Machine-learning estimates, not calculations

hexagonal Ti2InN(0001)/cubic TaC(100) by estimated r²SCAN+rVV10 → interfacial work of separation 3.94 J/m^2
L21 Co2MnAl(100)/rock-salt KH(100) by estimated r²SCAN+rVV10 (remark: this method failed a lab check: work of separation) → interfacial work of separation 1.08 J/m^2
Fm-3m PbTe(100) on P42/mmc PtS(101) by estimated r²SCAN+rVV10 → interfacial work of separation 0.95 J/m^2
Na(110) on LaInO3(100) (orthorhombic perovskite structure) by estimated r²SCAN+rVV10 (remark: this method failed a lab check: a work of adhesion's change between two substrates) → interfacial work of separation 1.16 J/m^2
rock-salt ThSe(100)/fcc Al(100) by estimated r²SCAN+rVV10 → interfacial work of separation 1.43 J/m^2
Fm-3m Au(100) on P63/mmc K3As(0001) by estimated r²SCAN+rVV10 (remark: this method failed a lab check: work of separation) → interfacial work of separation 1.14 J/m^2
chalcopyrite AgAlTe2(101)/cubic PbTe(110) by estimated r²SCAN+rVV10 → interfacial work of separation 0.45 J/m^2
tetragonal Ga2AsP(100) [zincblende (110)]/marcasite-type OsSb2(110) by estimated r²SCAN+rVV10 → interfacial work of separation 0.82 J/m^2